Estimates, from a fitted model

Table. ML-estimated Debye temperature [kelvin].
CrNi2Si, 370
HoHfTiVRu, 260
Mo₅P₀.₅₆B₂.₄₄, 510
EuBiSeSO, 210
Ba₂S₃(AsO)₂, 220
RhNaAs, 260
Y₂Ge₃Pt, 300
zirconium tetrabromide, 130
Lu₀.₇₆MnCr₀.₂₄Si, 360
Na1.92Rb0.08Ti2Sb2O, 200
NdVB₄, 770
Ti₃Bi₇, 180
CrSn₀.₉₉Ge₀.₀₁Sb₃ (R3̄, No. 148), 210
NdHoFe₁₀SiMo₃, 370
SrIr₂P₂, 270
CdIn₄TeP₄, 250
VBe₃.₆Ni₈.₄, 490
Pt₂Te₈Mo₄, 170
As₀.₇₅P₀.₂₅ (R3̄m, No. 166), 290
TlSb2, 130
Mn₃.₁Sn₀.₉, 290
YbHSe, 250
Ag5Bi2B6ClO18, 280
Si7Rh4Au2, 360
Si₂.₇Mo₅P₀.₃, 510
VGeP2O9, 470
Zr₁.₄Ge₂Si₁.₆, 470
LaPt₁.₁Ge₀.₉, 220
RhBi3, 140
EuCa₂Bi₂, 180
La₃Mn₄Ge₄, 300
BaNi₄Ge₁₂, 320